Surrogate-model predictions

1. orthorhombic SrRuO₃(100)/hexagonal Ta₃AlC₂(0001) interface: ML-estimated r2SCAN+rVV10 work of separation 3.5 J m-2
2. monoclinic TiS₃(101̄)/rhombohedral CdCl₂(0001) interface: ML-estimated r2SCAN+rVV10 work of separation 0.2 J m-2
3. cubic VN(100)/InSe(0001) (P6₃/mmc) interface: ML-estimated r2SCAN+rVV10 (remark: this method failed a lab check: work of separation) work of separation 0.5 J m-2
4. Fm-3m PtIn2(111) on Pm-3n Mo3Si(111): ML-estimated r2SCAN+rVV10 work of separation 2.6 J m-2
5. cubic FeNi₃(110)/fcc Ag(100) interface: ML-estimated r2SCAN+rVV10 work of separation 2.7 J m-2
6. orthorhombic Ir₃Si₄(100)/cubic Nb₃Sn(100) interface: ML-estimated r2SCAN+rVV10 work of separation 3.7 J m-2
7. cubic Pd₃Sn(110)/monoclinic Nb₂O₅(001) interface: ML-estimated r2SCAN+rVV10 (remark: this method failed a lab check: work of separation) work of separation 0.9 J m-2
8. P4/nmm PrOCl(001) on Fm-3m LiF(100): ML-estimated r2SCAN+rVV10 work of separation 0.3 J m-2
9. cubic ScS(100)/orthorhombic CsPbBr₃(010) interface: ML-estimated r2SCAN+rVV10 (remark: this method failed a lab check: work of separation) work of separation 0.7 J m-2
10. I4/mmm VNi3(001) on I4/mmm SnF4(001): ML-estimated r2SCAN+rVV10 (remark: this method failed a lab check: work of separation) work of separation 2 J m-2
11. cubic LaPd₃(100)/monoclinic Y₂Si₂O₇(110) interface: ML-estimated r2SCAN+rVV10 (remark: this method failed a lab check: work of separation) work of separation 1.1 J m-2
12. hexagonal TaSi₂(0001)/hexagonal NbN(101̄0) interface: ML-estimated r2SCAN+rVV10 work of separation 2.8 J m-2
13. P4/mmm CoPt(100) on I4/mmm TiAl3(001): ML-estimated r2SCAN+rVV10 work of separation 4.7 J m-2
14. tetragonal CuMnAs(100)/TiO₂(100) (P4₂/mnm) interface: ML-estimated r2SCAN+rVV10 (remark: this method failed a lab check: work of separation) work of separation 0.9 J m-2
15. P63/mmc Tc(0001) on C2/c Cu6Sn5(100): ML-estimated r2SCAN+rVV10 work of separation 3.1 J m-2
16. cubic ScSe(100)/cubic LuS(100) interface: ML-estimated r2SCAN+rVV10 work of separation 1.3 J m-2
17. hexagonal Pt₂B(0001)/rhombohedral KErS₂(0001) interface: ML-estimated r2SCAN+rVV10 (remark: this method failed a lab check: work of separation) work of separation 0.5 J m-2
18. tetragonal BaMoO₄(001)/rhombohedral LaCuO₂(011̄2) interface: ML-estimated r2SCAN+rVV10 work of separation 0.7 J m-2
19. I-43d Bi4Ge3O12(110) on Fm-3m PbS(110): ML-estimated r2SCAN+rVV10 work of separation 0.8 J m-2
20. fcc Pd(100)/orthorhombic W₂C(101) interface: ML-estimated r2SCAN+rVV10 work of separation 4.6 J m-2
21. tetragonal PaAs₂(001)/tetragonal Ni₃P(100) interface: ML-estimated r2SCAN+rVV10 work of separation 2.2 J m-2
22. hexagonal PdTe(0001)/cubic Ir(100) interface: ML-estimated r2SCAN+rVV10 work of separation 3.4 J m-2
23. anti-ThCr2Si2-type Gd₂BiO₂(101)/hexagonal LiPd(0001) interface: ML-estimated r2SCAN+rVV10 work of separation 1.6 J m-2
24. cubic Pd₃Sn(111)/fcc Rh(111) interface: ML-estimated r2SCAN+rVV10 work of separation 3.6 J m-2
25. cubic YZn(100)/cubic Co₂MnSi(211) interface: ML-estimated r2SCAN+rVV10 work of separation 3.3 J m-2
26. MAX-phase Ti₂AlN(0001)/L10 MnPt(110) interface: ML-estimated r2SCAN+rVV10 work of separation 4.7 J m-2
27. Pm-3m Fe4N(111) on P-3m1 TiSe2(0001): ML-estimated r2SCAN+rVV10 work of separation 1.8 J m-2
28. hexagonal Pd₂Si(101̄0)/CsCl-type SmRh(110) interface: ML-estimated r2SCAN+rVV10 work of separation 3 J m-2
29. tetragonal Hf₃Ge₂(100)/orthorhombic IrSi(011) interface: ML-estimated r2SCAN+rVV10 work of separation 3.5 J m-2
30. AlB2-type YSi₂(101̄1)/bcc W(110) interface: ML-estimated r2SCAN+rVV10 work of separation 3.8 J m-2
31. cubic MgPd(100)/hexagonal Nb₄AlC₃(0001) interface: ML-estimated r2SCAN+rVV10 work of separation 3.8 J m-2
32. P4/mmm CuAu(110) on P42/mnm IrO2(100): ML-estimated r2SCAN+rVV10 work of separation 2 J m-2